1. ScB2/diamond (001) Schottky junction: ML-r2SCAN with HSE06 band edges (remark: this method failed a lab check) Φ_Bn 4.1 eV
2. YIr2/β-Ga2O3 (100) Schottky junction: ML-r2SCAN with HSE06 band edges (remark: this method failed a lab check) Φ_Bn 0.3 eV
3. LaH2/Si (001) Schottky junction, with As segregation: ML-r2SCAN with HSE06 band edges (remark: this method failed a lab check) Φ_Bn 0.1 eV
4. PtBi2/Si (001) Schottky junction: ML-r2SCAN with HSE06 band edges (remark: this method failed a lab check) Φ_Bn 0.7 eV
5. ZrIr3/InAs (001) Schottky junction: ML-r2SCAN with HSE06 band edges (remark: this method failed a lab check) Φ_Bn -0.3 eV
6. HfNi2Si2/Si (111) Schottky junction: ML-r2SCAN with HSE06 band edges (remark: this method failed a lab check) Φ_Bn 0.5 eV
7. InBi/AlSb (110) Schottky junction: ML-r2SCAN with HSE06 band edges (remark: this method failed a lab check) Φ_Bn 1.1 eV
8. HfIr3/InAs (001) Schottky junction: ML-r2SCAN with HSE06 band edges (remark: this method failed a lab check) Φ_Bn -0.3 eV
9. PtSn4/AlN (000-1) Schottky junction: ML-r2SCAN with HSE06 band edges (remark: this method failed a lab check) Φ_Bn 2.9 eV
10. TiS/AlGaSb2 (001) Schottky junction: ML-r2SCAN with HSE06 band edges (remark: this method failed a lab check) Φ_Bn 0.7 eV
11. PtTe2/3C-SiC (001) Schottky junction: ML-r2SCAN with HSE06 band edges (remark: this method failed a lab check) Φ_Bn 0.4 eV
12. ZrCr2/CdTe (110) Schottky junction: ML-r2SCAN with HSE06 band edges (remark: this method failed a lab check) Φ_Bn 0.0 eV
13. Ru2B3/AlN (0001) Schottky junction: ML-r2SCAN with HSE06 band edges (remark: this method failed a lab check) Φ_Bn 2.7 eV
14. MoRh3/β-Ga2O3 (100) Schottky junction: ML-r2SCAN with HSE06 band edges (remark: this method failed a lab check) Φ_Bn 0.6 eV
15. WC/Ge (110) Schottky junction: ML-r2SCAN with HSE06 band edges (remark: this method failed a lab check) Φ_Bn 0.5 eV
16. AuCu3/β-Ga2O3 (001) Schottky junction: ML-r2SCAN with HSE06 band edges (remark: this method failed a lab check) Φ_Bn 1.3 eV
17. CoAl on 6H-SiC(000-1): ML-r2SCAN with HSE06 band edges (remark: this method failed a lab check) Φ_Bn 0.9 eV
18. RhGe/InP (110) Schottky junction: ML-r2SCAN with HSE06 band edges (remark: this method failed a lab check) Φ_Bn 0.3 eV
19. Ti2AlC/H-terminated diamond (111) Schottky junction: ML-r2SCAN with HSE06 band edges (remark: this method failed a lab check) Φ_Bn 4.9 eV
20. HfOs on Ge(001): ML-r2SCAN with HSE06 band edges (remark: this method failed a lab check) Φ_Bn 0.4 eV
21. RhGe/c-BN (001) Schottky junction: ML-r2SCAN with HSE06 band edges (remark: this method failed a lab check) Φ_Bn 3.5 eV
22. Fe/3C-SiC (001) Schottky junction: ML-r2SCAN with HSE06 band edges (remark: this method failed a lab check) Φ_Bn 0.4 eV
23. RhAs/diamond (110) Schottky junction: ML-r2SCAN with HSE06 band edges (remark: this method failed a lab check) Φ_Bn 4.1 eV
24. Ni4B3/β-Ga2O3 (100) Schottky junction: ML-r2SCAN with HSE06 band edges (remark: this method failed a lab check) Φ_Bn 0.3 eV
25. Ag3Sn on Si(111): ML-r2SCAN with HSE06 band edges (remark: this method failed a lab check) Φ_Bn 0.7 eV
26. Al on F-terminated diamond(001): ML-r2SCAN with HSE06 band edges (remark: this method failed a lab check) Φ_Bn 1.1 eV
27. Hf5Sn3/GaN (0001) Schottky junction: ML-r2SCAN with HSE06 band edges (remark: this method failed a lab check) Φ_Bn 0.4 eV
28. Pb on N-terminated diamond(111): ML-r2SCAN with HSE06 band edges (remark: this method failed a lab check) Φ_Bn 0.5 eV
29. V2Ga5/GaP (001) Schottky junction: ML-r2SCAN with HSE06 band edges (remark: this method failed a lab check) Φ_Bn 1.2 eV
30. Zr3Cu4Si2/AlN (10-10) Schottky junction: ML-r2SCAN with HSE06 band edges (remark: this method failed a lab check) Φ_Bn 2.5 eV
31. Re on GaN(000-1): ML-r2SCAN with HSE06 band edges (remark: this method failed a lab check) Φ_Bn 0.8 eV
32. HfN/Si (110) Schottky junction: ML-r2SCAN with HSE06 band edges (remark: this method failed a lab check) Φ_Bn 0.5 eV